Ag(111) on ZrO2-ended BaZrO3(001) (cubic perovskite structure) was studied in ML-r2SCAN+rVV10 with HSE06 band edges, where its electron barrier height equals 1.8 eV.

Within ML-HSE06+SOC, the junction between InGaAs (In content 56.25%) and In$_{0.25}$Ga$_{0.75}$As$_{0.25}$P$_{0.25}$Sb$_{0.5}$ (substrate: In$_{0.375}$Al$_{0.625}$As(001)) (remark: this method failed a lab check) is found to have a conduction band offset of In$_{0.25}$Ga$_{0.75}$As$_{0.25}$P$_{0.25}$Sb$_{0.5}$ with respect to In$_{0.5625}$Ga$_{0.4375}$As of 0.5 eV.